compound & space group & functional & electronic permittivity \\
\hline
MgZnSiO₄ & #74 & ML-r2SCAN & 3.30 \\
MgInCrO4 & P-1 & ML-HSE06 & 3.83 \\